Estimates for ideal, clean interfaces

Formula & Theory & Remark & W$_{sep}$ [J/m²] \\
\hline
film of P4$_{3}$2$_{1}$2 ZnP$_{2}$(001) on Cmcm TlI(001) & estimated r²SCAN+rVV10 & - & 0.57 \\
film of I4/mmm Ba$_{3}$In$_{2}$O$_{6}$(001) on P4/nmm PrOCl(001) & estimated r²SCAN+rVV10 & - & 0.5 \\
film of P4/nmm SrHCl(001) on P4/nmm AgLaOS(102) & estimated r²SCAN+rVV10 & - & 0.67 \\
Fm-3m NdSb(100) on P-6m2 WN(0001) & estimated r²SCAN+rVV10 & - & 2.98 \\
film of Pm$\bar{3}$m Cu$_{3}$Au(111) on I4/mmm Hf$_{3}$Te$_{2}$(001) & estimated r²SCAN+rVV10 & - & 0.74 \\
film of Pnnm Zr$_{2}$Se(010) on I4$_{1}$/amd Sn(101) & estimated r²SCAN+rVV10 & - & 2.17 \\
film of P6$_{3}$/mmc Hf(0001) on Pnma CsPbBr$_{3}$(010) & estimated r²SCAN+rVV10 & this method failed a lab check: work of separation & 1.92 \\
film of Fd$\bar{3}$m LaPt$_{2}$(110) on Cmcm La$_{3}$TaO$_{7}$(001) & estimated r²SCAN+rVV10 & this method failed a lab check: work of separation & 1.56 \\
film of Pm$\bar{3}$m TiRu(100) on F$\bar{4}$3m SiC(110) & estimated r²SCAN+rVV10 & this method failed a lab check: work of separation & 4.5 \\
Pm-3m CsPbBr3(100) on P4/nmm BaHfN2(001) & estimated r²SCAN+rVV10 & - & 0.79 \\
film of Fd$\bar{3}$m ZrW$_{2}$(100) on P$\bar{3}$m1 Ta$_{2}$C(01$\bar{1}$1) & estimated r²SCAN+rVV10 & - & 4.45 \\
film of Fd$\bar{3}$m NdMg$_{2}$(100) on R$\bar{3}$m Ti$_{8}$C$_{5}$(01$\bar{1}$2) & estimated r²SCAN+rVV10 & - & 2.25 \\